ML estimates for real and hypothetical materials (not first-principles results):

Q: What does ML-HSE give for amorphous Ta66Ge19Ru15 oxynitride with 40% N (remark: a learned potential made the glass)?
A: The estimated band gap (tail states included) is 3.08 eV.

Task: estimate the ML-r²SCAN+D3 result for non-crystalline Ge₅₆Te₄₄ (at.%) (remark: a learned potential made the glass).
Answer: estimated bandgap energy with band tails omitted 1.00 eV